Rough figures, taken from calculations and perturbed at random

A Sn atom occupying a Hf lattice site complexed with a Nb atom occupying a Hf lattice site in monoclinic HfO2 (P21/c) was studied in approximate hybrid DFT (HSE06), where its E(2-/0) - E_VBM equals 4.98 eV.

An O vacancy defect complexed with a Si atom occupying a Zr lattice site in monoclinic O2Zr (P21/c) was studied in approximate hybrid DFT (HSE06), where its E(2-/-) - E_VBM equals 4.93 eV.